Neural-network predictions for known or invented materials

* rhombohedral LiLuSe$_2$ [R$\bar{3}$m]: ML-r2SCAN average speed of sound 2.39 km/s
* triclinic MgO$_6$V$_3$ [P1]: ML-r²SCAN+U average speed of sound 4.22 km/s
* monoclinic Ga$_4$Ge$_2$Y$_3$ [C2/m]: ML-r2SCAN average speed of sound 3.41 km/s
* trigonal CdO$_{20}$Pd$_3$Sb$_4$ [P3]: ML-r²SCAN+U average speed of sound 3.00 km/s
* Ti4CdCuBi [P63mc]: ML-r2SCAN average speed of sound 2.82 km/s
* hexagonal SiSmZn [P6$_3$/mmc]: ML-r2SCAN average speed of sound 3.54 km/s
* tetragonal Co$_3$Hf$_4$P$_8$ [P$\bar{4}$m2]: ML-r2SCAN average speed of sound 3.57 km/s
* monoclinic CoO$_6$Sr$_2$Zr [P2$_1$/c]: ML-r²SCAN+U average speed of sound 4.29 km/s